Within ML-r2SCAN+rVV10, amorphous Sc41Lu33La26 oxide (remark: a learned potential made the glass) is found to have a formation energy per atom of -3.75 eV atom⁻¹.

Within ML-r2SCAN+rVV10, Zr17.2W9.2Ta3.3O70.3 glass (remark: a learned potential made the glass) is found to have a formation energy per atom of -3.06 eV atom⁻¹.

amorphous Hf45Zr42Al13 oxynitride with 23% N was studied in ML-r2SCAN+rVV10 (remark: a learned potential made the glass), where its formation energy per atom equals -3.14 eV atom⁻¹.

SiAsSeS glass (atomic ratio Si:As:Se:S = 7:9:76:8) was studied in ML-r2SCAN+rVV10 (remark: a learned potential made the glass), where its formation energy per atom equals -0.04 eV atom⁻¹.

Within ML-r2SCAN+rVV10, SiC0.333 glass (2.208 g/cm3) (remark: a learned potential made the glass) is found to have a formation energy per atom of 0.34 eV atom⁻¹.

Within ML-r2SCAN+rVV10, BC glass (atomic ratio B:C = 62:38, 2.501 g/cm3) (remark: a learned potential made the glass) is found to have a formation energy per atom of 0.34 eV atom⁻¹.

Within ML-r2SCAN+rVV10, Sr19.6Si17.1K2.4P1.6O59.2 glass (remark: a learned potential made the glass) is found to have a formation energy per atom of -3.16 eV atom⁻¹.

ZrAsSe glass (atomic ratio Zr:As:Se = 56:9:35) was studied in ML-r2SCAN+rVV10 (remark: a learned potential made the glass), where its formation energy per atom equals -1.11 eV atom⁻¹.

Ti21.6Si9.5B2.7O66.2 glass was studied in ML-r2SCAN+rVV10 (remark: a learned potential made the glass), where its formation energy per atom equals -3.12 eV atom⁻¹.

glassy FeGaB (atomic ratio Fe:Ga:B = 65:17:18) was studied in ML-r²SCAN (remark: a learned potential made the glass), where its formation energy per atom equals 0.01 eV atom⁻¹.

HfAsSe glass (atomic ratio Hf:As:Se = 23:49:28) was studied in ML-r2SCAN+rVV10 (remark: a learned potential made the glass), where its formation energy per atom equals -0.66 eV atom⁻¹.

Within ML-r²SCAN, glassy CoMnWSi (atomic ratio Co:Mn:W:Si = 38:35:15:12) (remark: a learned potential made the glass) is found to have a formation energy per atom of 0.04 eV atom⁻¹.

Within ML-r2SCAN+rVV10, amorphous Se-Te-As-S (31 at.% Te, 26 at.% As and 11 at.% S, balance Se) (remark: a learned potential made the glass) is found to have a formation energy per atom of 0.04 eV atom⁻¹.

Ba18.1Si14.2Ti7.1O60.6 glass was studied in ML-r2SCAN+rVV10 (remark: a learned potential made the glass), where its formation energy per atom equals -3.26 eV atom⁻¹.

Within ML-r²SCAN, HfB glass (atomic ratio Hf:B = 37:63) (remark: a learned potential made the glass) is found to have a formation energy per atom of -0.64 eV atom⁻¹.

Within ML-r²SCAN, glassy CoWB (atomic ratio Co:W:B = 53:9:38) (remark: a learned potential made the glass) is found to have a formation energy per atom of -0.02 eV atom⁻¹.

GeAsSe glass (atomic ratio Ge:As:Se = 33:21:46) was studied in ML-r2SCAN+rVV10 (remark: a learned potential made the glass), where its formation energy per atom equals -0.09 eV atom⁻¹.

Zr24.8Al12.2O52.9N10.1 glass was studied in ML-r2SCAN+rVV10 (remark: a learned potential made the glass), where its formation energy per atom equals -3.17 eV atom⁻¹.

Within ML-r2SCAN+rVV10, GaGeAsSe glass (atomic ratio Ga:Ge:As:Se = 7:16:25:52) (remark: a learned potential made the glass) is found to have a formation energy per atom of -0.17 eV atom⁻¹.

Within ML-r2SCAN+rVV10, amorphous Al67Mo33 oxide (remark: a learned potential made the glass) is found to have a formation energy per atom of -2.83 eV atom⁻¹.

Within ML-r2SCAN+rVV10, Ta14.3In13.3Sn5.6O66.8 glass (remark: a learned potential made the glass) is found to have a formation energy per atom of -2.41 eV atom⁻¹.

GeTeSe glass (atomic ratio Ge:Te:Se = 22:36:42) was studied in ML-r2SCAN+rVV10 (remark: a learned potential made the glass), where its formation energy per atom equals -0.07 eV atom⁻¹.

ThGeN glass (atomic ratio Th:Ge:N = 65:14:21) was studied in ML-r²SCAN (remark: a learned potential made the glass), where its formation energy per atom equals -0.68 eV atom⁻¹.

Within ML-r2SCAN+rVV10, WAsS glass (atomic ratio W:As:S = 10:33:57) (remark: a learned potential made the glass) is found to have a formation energy per atom of -0.17 eV atom⁻¹.